{"formula": "O5SeTaTl", "sg": "R3m", "xc": "ML-r2SCAN", "shear modulus [GPa]": 27.3}
{"formula": "CsLaMo2O8", "sg": "P-3m1", "xc": "ML-r2SCAN", "shear modulus [GPa]": 9.9}
{"formula": "CaRu2Si2", "sg": "Fddd", "xc": "ML-r2SCAN", "shear modulus [GPa]": 45.9}
{"formula": "GdSc3Cl8", "sg": "P-3m1", "xc": "ML-r2SCAN", "shear modulus [GPa]": 10.1}
{"formula": "Co4GaLa2P2Ta", "sg": "F-43m", "xc": "ML-r2SCAN", "shear modulus [GPa]": 53}
{"formula": "CsV2Rh3O10", "sg": "Fmm2", "xc": "ML-r2SCAN", "shear modulus [GPa]": 34.9}
{"formula": "LaGd2Mo6O18", "sg": "P-4", "xc": "ML-r2SCAN+U", "shear modulus [GPa]": 70}
{"formula": "NbTaO4", "sg": "P21/c", "xc": "ML-r2SCAN+U", "shear modulus [GPa]": 97}